Estimates from a network trained on simulations for possibly hypothetical materials (not first-principles results)

Na2MgHfSi2O7F2 (space group P21/c) was studied in ML-DFT-r2SCAN, where its hole mass equals 6.1 m₀.
SrCa₃La₆Sc₂S₁₆ (space group I4̄2d, no. 122) was studied in ML-r²SCAN+rVV10, where its hole mass equals 1.11 m₀.
Cu(CO)(HSeO₄) (space group P2₁/c, no. 14) was studied in ML-r²SCAN+rVV10, where its hole mass equals 8.1 m₀.
Within ML-r²SCAN+U, La₆MnCu₆O₁₆ (space group P1, no. 1) is found to have a hole mass of 2.77 m₀.
Te12H32CoK2O18 (space group P1) was studied in ML-r²SCAN+rVV10, where its hole mass equals 6.2 m₀.
TlAgRbBr6 (space group C2) was studied in ML-r²SCAN+rVV10, where its hole mass equals 9.5 m₀.
Cu2InBSe4 (space group I-42m) was studied in ML-DFT-r2SCAN, where its hole mass equals 0.72 m₀.
Within ML-r²SCAN+rVV10, Cs₃Tl₈Sb₂Br₁₈ (space group Cm, no. 8) is found to have a hole mass of 2.69 m₀.
Within ML-r²SCAN+U, Ti₂InGa₃O₈ (space group Fmm2, no. 42) is found to have a hole mass of 1.77 m₀.
KZrPS₅ (space group C2/m, no. 12) was studied in ML-r²SCAN+rVV10, where its hole mass equals 2.45 m₀.
C₂₂H₃₈N₂O₆S₂ (space group P1̄, no. 2) was studied in ML-r²SCAN+rVV10, where its hole mass equals 12.8 m₀.
Within ML-r²SCAN+rVV10, PbIn2SnBr6 (space group R3) is found to have a hole mass of 1.65 m₀.
NaCa₄Sb₃O₁₂ (space group P2₁/c, no. 14) was studied in ML-DFT-r2SCAN, where its hole mass equals 6.2 m₀.
Within ML-DFT-r2SCAN, Fr2Pd3Se4 (space group Fmmm) is found to have a hole mass of 1.66 m₀.
Mg₅SbN₅ (space group Cm, no. 8) was studied in ML-DFT-r2SCAN, where its hole mass equals 1.98 m₀.
Na₄Sr₂Sn₃Se₉S₂ (space group P1, no. 1) was studied in ML-r²SCAN+rVV10, where its hole mass equals 2.23 m₀.
Within ML-DFT-r2SCAN, Ac2GeMoO8 (space group I-4) is found to have a hole mass of 5.0 m₀.
Y₃Sc₃Zn₄O₁₃ (space group I4₁/amd, no. 141) was studied in ML-DFT-r2SCAN, where its hole mass equals 2.16 m₀.
Within ML-DFT-r2SCAN, Cs₂PtF₆ (cesium hexafluoroplatinate(IV)) (space group P4₂/mnm, no. 136) is found to have a hole mass of 17.4 m₀.
In3Al2F9 (space group R3m) was studied in ML-r²SCAN+U, where its hole mass equals 3.6 m₀.
Within ML-r²SCAN+rVV10, TlCu₂ICl₂ (space group P2₁/m, no. 11) is found to have a hole mass of 4.5 m₀.
Ca₄MgBeGa₄O₁₂ (space group P1̄, no. 2) was studied in ML-DFT-r2SCAN, where its hole mass equals 6.1 m₀.
Ca4Zn2GeP4N2 (space group P21/m) was studied in ML-DFT-r2SCAN, where its hole mass equals 0.47 m₀.
Within ML-r²SCAN+rVV10, Cs₄NaCuBr₃Cl₃ (space group Pca2₁, no. 29) is found to have a hole mass of 14.8 m₀.
Within ML-r²SCAN+U, Mn₄Nb₂V₃P₃O₂₄ (space group Pm, no. 6) is found to have a hole mass of 5.6 m₀.
LiZn₂AlS₄ (space group Pmn2₁, no. 31) was studied in ML-r²SCAN, averaged at 300 K, over all directions, where its direction-averaged hole mass equals 1.24 m₀.
Within ML-DFT-r2SCAN, K3ErSi3O8(OH)2 (space group Pnma) is found to have a hole mass of 11.6 m₀.
Bi2Te3 (space group Fddd) was studied in ML-r²SCAN+rVV10, where its hole mass equals 0.36 m₀.
K₄SiHg₂GeS₈ (space group P4mm, no. 99) was studied in ML-DFT-r2SCAN, where its hole mass equals 1.46 m₀.
Within ML-DFT-r2SCAN, Ba2CaY2Cu2PtO10 (space group C2/m) is found to have a hole mass of 5.9 m₀.
NaCuThS₃ (space group Cmcm, no. 63) was studied in ML-DFT-r2SCAN, where its hole mass equals 2.13 m₀.
Within ML-DFT-r2SCAN, Zr15SnO32 (space group P1) is found to have a hole mass of 4.8 m₀.